Compound; Space group; Functional; Predicted band gap [eV]
lanthanum germanide La2Ge5; Pmmn, orthorhombic; ML-GGA-PBEsol; 0.00
cesium zinc gallium antimonide CsZnGa2Sb3; P4_2/mmc, tetragonal; ML-r2SCAN+rVV10; 0.00
intermetallic Sc3CuPd3Pt5; R-3m, rhombohedral; ML-r²SCAN; 0.00
Sr12Cr5C15; P-62m; ML-r²SCAN; 0.00